Rough figures, taken from calculations and perturbed at random

Ta on the Hf site complexed with Sr on the Hf site in monoclinic HfO2 was studied in approximate HSE06, where its transition level above valence band (0/-1) equals 0.65 eV.